{"formula": "AlGaSb2(001)–Bi interface", "xc": "ML-r²SCAN", "interface energy per unit area [J m⁻²]": 0.50}
{"formula": "Al8Ta4La", "sg": "R-3m", "xc": "ML-r²SCAN, quasi-harmonic to first order", "r²SCAN orientation-averaged coefficient of linear thermal expansion at 300 K [×10⁻⁶ K⁻¹]": 8.1}
{"formula": "magnesium", "sg": "P6_3/mmc", "case": "isolated Cu impurity", "xc": "ML-r²SCAN", "dissolution energy from the elemental solute [eV]": 0.34}
{"formula": "HgZn3Se4", "sg": "Pmn21", "case": "Se on Hg's site, in the growth that favours it most", "xc": "ML-r²SCAN+rVV10 with HSE06 band edges", "remark": "further charges may be stable", "E_form (E_F at midgap) [eV]": 1.46}
{"formula": "silver", "case": "isolated Al impurity", "xc": "ML-r²SCAN", "dissolution energy from the elemental solute [eV]": -0.16}
{"formula": "AgBaTeF(100)", "sg": "P4/nmm", "case": "from the bulk band edges", "xc": "ML-r²SCAN+rVV10", "ionization energy [eV]": 3.91}
{"formula": "Ni2CaAs2", "sg": "I4/mmm", "case": "neutral Ca vacancy defect (Vac_Ca), Ca-rich growth conditions", "xc": "ML-r²SCAN", "formation enthalpy [eV]": 3.17}
{"formula": "CuPt2RhTe6", "sg": "P-31m", "case": "(0001) surface", "xc": "ML-RPBE", "ΔE_ads(CH3) at the RPBE level [eV]": 1.11}